Surrogate-model predictions

formula & space group & case & theory & migration barrier [eV] \\
\hline
monoclinic HfO$_2$ & P2$_1$/c & $\mathrm{Mn_{i}}$ diffusion, charge state +1 & estimated r²SCAN & 3.04 \\
3C-SiC & F$\bar{4}$3m & $\mathrm{Cr_{i}}$ diffusion, charge state 0 & estimated HSE & 3.27 \\